compound & symmetry & functional & absorption of a small sphere in water (700 to 1350 nm) [μm²/μm³] \\
\hline
trigonal Mn-Co-Ni compound Mn4Co4Ni & P-3m1, no. 164 & ML-r²SCAN & 5.80 \\